Neural-network predictions for real and hypothetical materials (not simulated directly)

| compound | functional | remark | ΔE_form [eV per atom] |
|---|---|---|---|
| a-Si₀.₄Sc₀.₃₆Mg₀.₁₃Y₀.₁₁O₁.₆₃₅ | ML-DFT-r2SCAN | a learned potential made the glass | -3.30 |